Ir$_2$Zn$_3$ (Immm); ML-r2SCAN meta-GGA; plasma frequency ω$_p$: 5.14 eV
La$_3$Mn$_7$Ir$_4$ (C2/m); ML-r2SCAN meta-GGA; predicted band-gap energy: 0.00 eV